Approximate values from a learned model for known or invented materials (not calculations)

Calculations on GeSiS3 (P-3) with ML-r²SCAN+rVV10 yield a modulus of rigidity of 13.2 GPa. Calculations on PbSi7O16 (Immm) with ML-r2SCAN yield a modulus of rigidity of 182 GPa. With ML-r2SCAN, we obtain for Ba₃YRu₂O₉ (P3̄m1) a modulus of rigidity of 84 GPa. With ML-r²SCAN+rVV10, we obtain for γ-Zr(H₂PO₄)(PO₄)·2H₂O a modulus of rigidity of 21.5 GPa. Calculations on NiSiTe3 (Pnma) with ML-r²SCAN+U yield a modulus of rigidity of 12.7 GPa. With ML-r2SCAN, we obtain for CoNiZn (P3̄m1) a modulus of rigidity of 72 GPa. With ML-r2SCAN, we obtain for MgZrNi (Cmcm) a modulus of rigidity of 37.4 GPa. With ML-r2SCAN, we obtain for SrPbSiO4 (P212121) a modulus of rigidity of 40.3 GPa. With ML-r2SCAN, we obtain for Ca₃NiC₃ (R3̄c) a modulus of rigidity of 32.4 GPa. Calculations on SrLaIrH₆Te (P2/m) with ML-r2SCAN yield a modulus of rigidity of 29.3 GPa. With ML-r2SCAN, we obtain for Ca3C3Se (P1) a modulus of rigidity of 28.1 GPa. With ML-r2SCAN, we obtain for ZrCu₂Ag (Fm3̄m) a modulus of rigidity of 38.4 GPa. Calculations on MnPt₃Sb₈ (R3̄) with ML-r2SCAN yield a modulus of rigidity of 55 GPa. Calculations on MgZrF₆ (P312) with ML-r2SCAN yield a modulus of rigidity of 36.9 GPa. With ML-r²SCAN+U+rVV10, we obtain for Ba₂MnF₇ (P2₁/c) a modulus of rigidity of 24.9 GPa. Calculations on Cu₂ZnAl (Fm3̄m) with ML-r2SCAN yield a modulus of rigidity of 54 GPa.